Surrogate-model predictions for possibly hypothetical materials (not simulated directly).

At the ML-r2SCAN+rVV10 with HSE06 band edges level, an Ag monovacancy (V_Ag) in In2AgAsSe2 (space group I-4m2) (in the growth that favours it most) (remark: further charges may be stable) shows a formation energy (EF = Eg/2) of 0.69 eV.
At the ML-r2SCAN with HSE06 band edges level, an O monovacancy (V_O) in BZT (barium zinc tantalate) (in the growth that favours it most) (remark: further charges may be stable) shows a formation energy (EF = Eg/2) of -0.23 eV.
At the ML-r2SCAN with HSE06 band edges level, a Si-for-B substitution (Si_B) in Ba2MgB2O6 (space group R-3m) (in the growth that favours it most) (remark: further charges may be stable) shows a formation energy (EF = Eg/2) of 2.30 eV.
At the ML-r2SCAN+rVV10 with HSE06 band edges level, antisite Rh on the Pr sublattice in PrRhS3 (space group Pnma) (at the defect's most favorable μ limit) (remark: further charges may be stable) shows a formation energy (EF = Eg/2) of 1.73 eV.
At the ML model of the study of a defect (r2SCAN, against HSE06's band edges) level, a B interstitial defect (B_i) in C19H14N2 (space group P-1) (remark: further charges may be stable) shows a defect formation energy for a midgap Fermi level, minimized over the allowed atomic chemical potentials of 3.51 eV.
According to an ML model of the study of a defect (r2SCAN, against HSE06's band edges), a F interstitial defect (F_i) in ULaSr2O6 (space group P2_1/c) (remark: further charges may be stable) has a defect formation energy for a midgap Fermi level, minimized over the allowed atomic chemical potentials of 0.42 eV.
According to ML-r2SCAN with HSE06 band edges, antisite Sc on the Na sublattice in Na4Sc3NpS8 (space group R-3m) (at the defect's most favorable μ limit) (remark: further charges may be stable) has a formation energy (EF = Eg/2) of -0.39 eV.
At the ML model of the study of a defect (r2SCAN, against HSE06's band edges, with one trapped carrier's self-interaction removed) level, interstitial H in HfTiO4 (space group C2/c) (remark: further charges may be stable) shows a defect formation energy for a midgap Fermi level, minimized over the allowed atomic chemical potentials of 0.41 eV.
At the ML-r2SCAN+rVV10 with HSE06 band edges level, a W monovacancy (V_W) in tungsten diselenide (space group P6_3/mmc) (in the growth that favours it most) (remark: further charges may be stable) shows a formation energy (EF = Eg/2) of 3.37 eV.
At the ML-r2SCAN with HSE06 band edges level, O on P's site in AlGeP (space group P3m1) (in the growth that favours it most) (remark: further charges may be stable) shows a formation energy (EF = Eg/2) of 2.47 eV.
According to ML-r2SCAN with HSE06 band edges, W on the N site (W_N) in W3N5 (space group C2) (in the growth that favours it most) (remark: further charges may be stable) has a formation energy (EF = Eg/2) of 5.03 eV.
At the ML model of the study of a defect (r2SCAN+rVV10, against HSE06's band edges, with one trapped carrier's self-interaction removed) level, a Mg-for-Sn substitution (Mg_Sn) in SnK2Se2 (space group P2_1/c) (remark: further charges may be stable) shows a defect formation energy for a midgap Fermi level, minimized over the allowed atomic chemical potentials of 0.81 eV.
According to ML-r2SCAN with HSE06 band edges, a Sr monovacancy (V_Sr) in Co2Y2SrO7 (space group I4/mmm) (in the growth that favours it most) (remark: further charges may be stable) has a formation energy (EF = Eg/2) of 2.57 eV.
According to ML-r2SCAN+rVV10 with HSE06 band edges, a S monovacancy (V_S) in GaCd2LiS4 (space group Pmn2_1) (in the growth that favours it most) (remark: further charges may be stable) has a formation energy (EF = Eg/2) of 1.54 eV.
At the ML-r2SCAN with HSE06 band edges level, a P-for-Se substitution (P_Se) in BaSeS2 (space group Aea2) (in the growth that favours it most) (remark: further charges may be stable) shows a formation energy (EF = Eg/2) of 1.69 eV.
According to ML-r2SCAN with HSE06 band edges, a Rh monovacancy (V_Rh) in RhPS3 (space group Pnma) (in the growth that favours it most) (remark: further charges may be stable) has a formation energy (EF = Eg/2) of 1.48 eV.